Estimated by a model fitted to DFT

HfO2 (P21/c), Mg_i in charge state 0, monoclinic by estimated HSE06 => long-range migration barrier 2.36 eV